These calculated values have been blurred a little, so none is exact

| crystal | symmetry | case | functional | remark | result |
|---|---|---|---|---|---|
| monoclinic ZrO2 | P21/c | nearest-neighbor pair of Cl in place of one O atom and Ca on the Zr site | approximate HSE06 | - | binding energy associated with Ca_Zr(-2) + Cl_O(0) → Ca_Zr–Cl_O(-2) 0.78 eV |
| low quartz (SiO2) | - | F_i interstitial beside S on the O site | approximate HSE06 | F_i can rearrange into a lower defect | pair binding energy (S_O(0) + F_i(-1) → S_O–F_i(-1)) 0.32 eV |
| 4H-SiC | - | substitutional P on the C site directly beside the Ti_Si substitutional defect | approximate HSE06 | - | binding energy (positive if they attract) (P_C(+1) + Ti_Si(0) → P_C–Ti_Si(+1)) 0.47 eV |
| HfZrO4 | Pc | F on O's site next to a vacancy of O, an ordered alloy | approximate HSE06 | - | reaction energy gain for F_O(+1) + v_O(-1) → F_O–v_O(0) 0.54 eV |
| C-type Y2O3 | - | Hf on Y's site next to a vacancy of Y | approximate HSE06 | - | binding energy with the Fermi level at mid-gap 1.35 eV |
| α-Ge | - | complex of Al on the Ge site and a H interstitial | approximate HSE06 | - | binding energy when E_F lies at the conduction band's bottom 0.47 eV |
| monoclinic HfO2 | - | Ca_Hf-Lu_Hf complex | approximate HSE06 | - | binding energy for Ca_Hf(-2) + Lu_Hf(-1) → Ca_Hf–Lu_Hf(-3) -0.18 eV |
| wurtzite GaN | P63mc | complex of a C_N substitution and interstitial Li | approximate HSE06 | - | binding energy (attraction positive) for C_N(-1) + Li_i(+1) → C_N–Li_i(0) 0.4 eV |
| hafnon, HfSiO4 | - | 1NN complex of a single Si atom replacing Hf with an empty Hf lattice site | approximate HSE06 | - | reaction energy gain for Si_Hf(0) + v_Hf(-2) → Si_Hf–v_Hf(-2) 2.95 eV |
| β-Si3N4 | - | C substituting for N in the first coordination shell of Al occupying one Si site | approximate HSE06 | - | complex binding energy, Al_Si(0) + C_N(+1) → Al_Si–C_N(+1) -0.2 eV |
| hexagonal GeO2 | - | complex of Al on the Ge site and a H interstitial | approximate HSE06 | - | binding energy of the neutral pair 5.34 eV |
| theta-Al2O3 | - | complex of substitutional Mg on the Al site and a vacancy left by a missing Al atom at nearest-neighbour separation | approximate HSE06 | Mg_Al–v_Al(-3) may not be converged; Mg_Al–v_Al can rearrange into a lower defect | association energy for Mg_Al(-1) + v_Al(-2) → Mg_Al–v_Al(-3) -0.82 eV |
| zinc-blende SiGe | - | V_Si defect with one P atom in place of a host Si atom as its nearest neighbour, an ordered alloy | approximate HSE06 | P_Si–v_Si(-2) can rearrange into a lower defect; P_Si–v_Si can rearrange into a lower defect; P_Si(+1) can rearrange into a lower defect | fixed-charge binding energy for P_Si(+1) + v_Si(-3) → P_Si–v_Si(-2) 0.9 eV |
| wurtzite ZnO | P63mc | Na at a site normally held by Zn adjacent to the S-on-O substitution | approximate HSE06 | a level of Na_Zn may be missing; the host may rearrange around S_O(+2) | binding energy (positive if they attract) (Na_Zn(-1) + S_O(+2) → Na_Zn–S_O(+1)) 1.39 eV |
| cubic diamond (C) | - | substitutional As on the C sublattice next to a C interstitial | approximate HSE06 | - | charge-neutral pair binding energy 5.15 eV |
| B1 MgO | - | nearest-neighbour pair of one Sc atom in place of a host Mg atom and the Mg monovacancy | approximate HSE06 | - | binding energy (positive if they attract) (Sc_Mg(+1) + v_Mg(-1) → Sc_Mg–v_Mg(0)) 0.74 eV |